Surrogate-model predictions

WC-type tantalum(III) nitride in P-6m2, N-vacancy-assisted migration of N-site vanadium by surrogate r2SCAN meta-GGA -> migration barrier 4.46 eV
ZnSe, Ga in interstitial configuration in the +3 charge state, zinc-blende by estimated r2SCAN -> rate-limiting migration barrier 1.23 eV
zinc-blende ZnTe, +2 state of S on the Te site paired with a Te vacancy by ML-r2SCAN -> migration barrier 1.47 eV
wurtzite AlN, Pt interstitial in charge state +1 by estimated r2SCAN -> migration barrier 1.13 eV
rhombohedral LaAlO3, Sb on interstitial sites in charge state +5 by ML-r2SCAN -> kinetic barrier to long-range diffusion 2.86 eV
polar orthorhombic HfO2, Mg(i) carrying total charge 0 by ML-predicted HSE06 -> migration barrier 1.74 eV
zircon-type hafnium(IV) silicate in I4₁/amd, No. 141, interstitial vanadium diffusion, 3+ charge state by ML-estimated r²SCAN -> migration barrier 0.79 eV
TaC in Fm-3m, Sb on the Ta site paired with a Ta vacancy, rock-salt by estimated r2SCAN -> migration barrier 4.72 eV
La2O3, interstitial Si atoms in charge state +2, hexagonal by ML-HSE06 -> hopping barrier for long-range diffusion 1.56 eV
rutile TiO2, Mo_Ti bound to a nearest-neighbour Ti vacancy in charge state -2 by ML-estimated HSE06 -> hopping barrier for long-range diffusion 2.36 eV
Ge in Fd-3m, Ni_i in the +1 charge state, diamond-cubic by ML-predicted HSE06 -> migration barrier 0.14 eV
litharge-type SnO, La_i in charge state +3 by estimated r2SCAN -> rate-limiting migration barrier 1.24 eV